crystal, symmetry, system, method, result
VCo5Ge2, P-4m2, -, ML-r2SCAN meta-GGA, density 8.9 g/cm³
ZrY2Mn, P4/mmm, -, ML-r2SCAN meta-GGA, interband ε2 (1.25 eV) 27
KC4O4Cl3H2, C2/c, -, ML-r2SCAN meta-GGA, cohesive energy 4.5 eV/atom
Er(TeO3)Br, P2_1/c, 300 K, ML-r2SCAN meta-GGA, median free path (heat carriers) 19 nm